{"formula": "sodium nickel phosphate", "sg": "R-3", "xc": "ML-r²SCAN+U", "enthalpy of formation [eV atom⁻¹]": -2.20}